Surrogate-model predictions

compound, symmetry, system, method, migration barrier [eV]
AlAs, "F-43m, No. 216", "vacancy-mediated Si diffusion on the Al sublattice, zinc-blende, q=-2", surrogate r2SCAN meta-GGA, 2.35
ZnSe, "F-43m, No. 216", "Zr diffusing interstitially, zinc-blende, q=+2", ML-estimated r2SCAN meta-GGA, 1.32
SiC, "P63mc, No. 186", "Ca diffusing interstitially, 4H, q=+2", ML-r2SCAN meta-GGA, 2.41
Si, "Fd-3m, No. 227", "Cr diffusing interstitially, diamond-cubic, q=+1", surrogate r2SCAN meta-GGA, 0.75
BeO, "P63mc, No. 186", "Fe diffusing interstitially, wurtzite, q=+2", ML-r2SCAN meta-GGA, 1.8
Ag, "Fm-3m, No. 225", "vacancy-mediated Te diffusion on the Ag sublattice, fcc", estimated r2SCAN meta-GGA, 0.63
GaN, P63mc, "Ta migration by the interstitial mechanism, wurtzite, charge 0", estimated r2SCAN meta-GGA, 1.44
ZnO, "P63mc, No. 186", "Sr diffusing interstitially, wurtzite, q=+2", ML-r2SCAN meta-GGA, 0.7
WSe2, "P63/mmc, No. 194", "La diffusing interstitially, bulk 2H, q=+3", ML-HSE06 hybrid DFT, 1.7
ordered Si0.5Ge0.5, "F-43m, No. 216", "Co diffusing interstitially, ordered zinc-blende, q=-1", estimated HSE06 hybrid DFT, 0.61
ZnTe, "F-43m, No. 216", "vacancy-mediated Sb diffusion on the Zn sublattice, zinc-blende, q=-1", ML-HSE06 hybrid DFT, 1.56
Sc2O3, "Ia-3, No. 206", "Mo diffusing interstitially, bixbyite, q=+2", ML-predicted r2SCAN meta-GGA, 2.12
Ge, "Fd-3m, No. 227", "vacancy-mediated Na diffusion on the Ge sublattice, diamond-cubic, q=+1", ML-predicted r2SCAN meta-GGA, 1.49
TiSi2, "Fddd, No. 70", "vacancy-mediated P diffusion on the Ti sublattice, C54", ML-r2SCAN meta-GGA, 3.51
Si3N4, "P63/m, No. 176", "vacancy-mediated C diffusion on the N sublattice, β-phase, q=0", surrogate r2SCAN meta-GGA, 5.1
Rh, Fm-3m, "S migration by the vacancy mechanism, fcc, on Rh's site, paired with a vacancy of Rh", surrogate r2SCAN meta-GGA, 1.19
NiSi2, "Fm-3m, No. 225", "vacancy-mediated In diffusion on the Si sublattice, fluorite-type", estimated r2SCAN meta-GGA, 1.97
ZrO2, P21/c, "Cu migration by the interstitial mechanism, monoclinic, charge 0", surrogate r2SCAN meta-GGA, 1.9
La2O3, P-3m1, "Si migration by the interstitial mechanism, hexagonal, charge +2", ML-r2SCAN meta-GGA, 1.58
Y3Al5O12, "Ia-3d, No. 230", "Te diffusing interstitially, garnet, q=0", ML-estimated r2SCAN meta-GGA, 0.76
Y2O3, "Ia-3, No. 206", "Sc diffusing interstitially, bixbyite, q=+3", surrogate r2SCAN meta-GGA, 1.73
InP, "F-43m, No. 216", "vanadium diffusing interstitially, zinc-blende, q=+3", estimated r2SCAN meta-GGA, 1.41
GaP, "F-43m, No. 216", "S diffusing interstitially, zinc-blende, q=-2", estimated HSE06 hybrid DFT, 1.09
C, "Fd-3m, No. 227", "Br diffusing interstitially, diamond-cubic, q=0", estimated r2SCAN meta-GGA, 5.1
SrTiO3, "I4/mcm, No. 140", "F diffusing interstitially, tetragonal, q=-1", estimated r2SCAN meta-GGA, 1.11
SnO, "P4/nmm, No. 129", "Ti diffusing interstitially, tetragonal, q=+2", ML-estimated HSE06 hybrid DFT, 0.96
LaAlO3, R-3c, "Cd migration by the interstitial mechanism, rhombohedral, charge +2", surrogate r2SCAN meta-GGA, 1.27
ordered In0.5Ga0.5As, "P-4m2, No. 115", "W diffusing interstitially, ordered zinc-blende, q=+1", ML-predicted r2SCAN meta-GGA, 0.88
LiTaO3, "R3c, No. 161", "As diffusing interstitially, rhombohedral, q=+1", ML-HSE06 hybrid DFT, 0.99
AlN, P63mc, "Ta migration by the interstitial mechanism, wurtzite, charge 0", ML-estimated r2SCAN meta-GGA, 1.67
TaN, P-6m2, "Ag migration by the vacancy mechanism, WC-type, on N's site, paired with a vacancy of N", estimated r2SCAN meta-GGA, 4.85
ZnS, "F-43m, No. 216", "Br diffusing interstitially, zinc-blende, q=-1", surrogate r2SCAN meta-GGA, 0.73